Estimated by a model fitted to DFT

* SiC (F-43m), I migration by the vacancy mechanism, 3C, on Si's site, paired with a vacancy of Si, charge -1: ML-estimated DFT (r2SCAN) migration barrier 4.53 eV
* polar orthorhombic hafnium oxide, interstitial N diffusion, q = +3: surrogate DFT (r2SCAN) migration barrier 0.93 eV
* InGaZnO4 (P2/m), P on In's site next to Sn on In's site, an ordered alloy: estimated hybrid DFT (HSE06) (remark: shallow levels aren't counted) transition level ε(3+/+) measured from the VBM 2.5 eV
* 2H-tungsten disulfide, (Cᵢ–Ba_W) defect complex: ML-estimated hybrid DFT (HSE06) (remark: shallow levels aren't counted) transition level ε(+/0) measured down from the CBM 1.44 eV
* gallium nitride, (Nᵢ–Li_Ga) defect complex: ML-predicted hybrid DFT (HSE06) binding energy ((Li_Ga–Nᵢ)⁺ formed from Li_Ga⁰ + Nᵢ⁺, energy released on pairing) 3.47 eV
* α-alumina, (Oᵢ–Feᵢ) defect complex: ML-predicted hybrid DFT (HSE06) (remark: shallow levels aren't counted) transition level ε(2+/+) measured from the VBM 2.78 eV
* silicon, (Ge_Si–As_Si) defect complex: estimated hybrid DFT (HSE06) binding energy (neutral defects, energy released on pairing) -0.01 eV
* β-gallium oxide (C2/m), (La_Ga–Ca_Ga) defect complex: ML-hybrid DFT (HSE06) (remark: shallow levels aren't counted) transition level ε(0/−) measured from the VBM 1.03 eV